ML estimates for materials that may not exist (not calculations)

Q: What does ML-r²SCAN+rVV10 give for a-Si0.39Ge0.35Ga0.26O1.87 (remark: a learned potential made the glass)?
A: The modulus of elasticity in tension is 57 GPa.